# A fitted model's guesses

1. glassy C₀.₉₄H₀.₀₆ (ρ = 2.375 g/cm³): ML-r²SCAN+rVV10 (remark: a learned potential made the glass) per-atom formation energy 0.55 eV per atom
2. glassy TeO₂-Nb₂O₅-TiO₂ (19.2 mol% TiO₂ and 13 mol% Nb₂O₅, balance TeO₂): ML-r²SCAN+rVV10 (remark: a learned potential made the glass) per-atom formation energy -1.89 eV per atom
3. glassy Te₆₉Se₂₃Ge₈: ML-r²SCAN+rVV10 (remark: a learned potential made the glass) per-atom formation energy 0.07 eV per atom
4. glassy Sb₄₉Te₂₅Ge₁₇As₉: ML-r²SCAN+rVV10 (remark: a learned potential made the glass) per-atom formation energy 0.10 eV per atom
5. glassy TiO₂-TeO₂-Al₂O₃-SrO (41.7 mol% TeO₂, 8.6 mol% SrO and 7 mol% Al₂O₃, balance TiO₂): ML-r²SCAN+rVV10 (remark: a learned potential made the glass) per-atom formation energy -2.41 eV per atom
6. glassy SiO₂-Ga₂O₃-HfO₂ (26.6 mol% Ga₂O₃ and 19 mol% HfO₂, balance SiO₂): ML-r²SCAN+rVV10 (remark: a learned potential made the glass) per-atom formation energy -2.67 eV per atom
7. amorphous S81Ba14B5 oxide: ML-r²SCAN+rVV10 (remark: a learned potential made the glass) per-atom formation energy -1.96 eV per atom
8. glassy B₀.₈₄H₀.₁₆ (ρ = 1.854 g/cm³): ML-r²SCAN+rVV10 (remark: a learned potential made the glass) per-atom formation energy 0.18 eV per atom
9. amorphous Zn77S23 oxide: ML-r²SCAN+rVV10 (remark: a learned potential made the glass) per-atom formation energy -1.78 eV per atom
10. glassy In₂O₃-Sc₂O₃-P₂O₅-Ga₂O₃ (28 mol% Sc₂O₃, 14 mol% P₂O₅ and 5 mol% Ga₂O₃, balance In₂O₃): ML-r²SCAN+rVV10 (remark: a learned potential made the glass) per-atom formation energy -2.49 eV per atom
11. melt-quenched amorphous Fe₈₂P₁₃Si₅: ML-r2SCAN (remark: a learned potential made the glass) per-atom formation energy -0.07 eV per atom
12. glassy B₆₉P₂₄Ni₇: ML-r2SCAN (remark: a learned potential made the glass) per-atom formation energy 0.01 eV per atom
13. glassy Al₂O₃-In₂O₃-ZnO-SiO₂ (27.1 mol% In₂O₃, 26.4 mol% ZnO and 18.6 mol% SiO₂, balance Al₂O₃): ML-r²SCAN+rVV10 (remark: a learned potential made the glass) per-atom formation energy -2.43 eV per atom
14. glassy Nb₂O₅-SnO₂-In₂O₃ (23 mol% SnO₂ and 5.3 mol% In₂O₃, balance Nb₂O₅): ML-r²SCAN+rVV10 (remark: a learned potential made the glass) per-atom formation energy -2.68 eV per atom
15. glassy Ta₂O₅-doped Al₂O₃ (13 mol% Ta₂O₅): ML-r²SCAN+rVV10 (remark: a learned potential made the glass) per-atom formation energy -3.19 eV per atom
16. glassy S₈₂Ge₈Ba₅Se₅: ML-r²SCAN+rVV10 (remark: a learned potential made the glass) per-atom formation energy -0.11 eV per atom